Machine-learning estimates, not calculations

Calculations on tetragonal Na2HgO2(001) with a cubic Fe(110) overlayer with ML-estimated r2SCAN+rVV10 (remark: this method failed a lab check: work of separation) yield a work of separation of 0.49 J m⁻². With ML-estimated r2SCAN+rVV10, we obtain for hexagonal HfB2(10-11) with a bcc Cs(100) overlayer a work of separation of 0.73 J m⁻². Calculations on Pnnm PtGe2(101) on I-42m Cu2CdSnS4(001) with ML-estimated r2SCAN+rVV10 (remark: this method failed a lab check: work of separation) yield a work of separation of 0.79 J m⁻². With ML-estimated r2SCAN+rVV10, we obtain for P-3c1 Mg4Nb2O9(0001) on Pnma YAlO3(110) a work of separation of 1.96 J m⁻². Calculations on P4/mcc TaTe4(100) on Fm-3m NiO(100) with ML-estimated r2SCAN+rVV10 (remark: this method failed a lab check: work of separation) yield a work of separation of 0.72 J m⁻². Calculations on orthorhombic ZrGeTe4(010) with an orthorhombic PtO2(010) overlayer with ML-estimated r2SCAN+rVV10 yield a work of separation of 0.85 J m⁻². With ML-estimated r2SCAN+rVV10, we obtain for trigonal Er2O2Se(01-11) with a hexagonal Re(10-10) overlayer (remark: this method failed a lab check: work of separation) a work of separation of 1.51 J m⁻². Calculations on Fm-3m PrH2(110) on P63/mcm Hf5Al3N(10-10) with ML-estimated r2SCAN+rVV10 yield a work of separation of 1.78 J m⁻². Calculations on antiperovskite K3OI(110) with a brownmillerite-type Ca2Al2O5(010) overlayer with ML-estimated r2SCAN+rVV10 yield a work of separation of 0.87 J m⁻². Calculations on the Ca-terminated CaTiO3(010)/AgMg(110) interface with ML-estimated r2SCAN+rVV10 (remark: this method failed a lab check: a work of adhesion's change between two substrates) yield a work of separation of 0.95 J m⁻². Calculations on trigonal BaMg2Bi2(0001) with an orthorhombic Ag2BaSnS4(100) overlayer with ML-estimated r2SCAN+rVV10 yield a work of separation of 0.59 J m⁻². With ML-estimated r2SCAN+rVV10, we obtain for hexagonal Cd(10-10) with a cubic MgAu(111) overlayer a work of separation of 1.65 J m⁻².